Estimated by a model fitted to DFT

According to ML-estimated r2SCAN, Cr migration by the interstitial mechanism in ZrO2 (P21/c) (monoclinic, charge +4) has a migration barrier of 2.22 eV.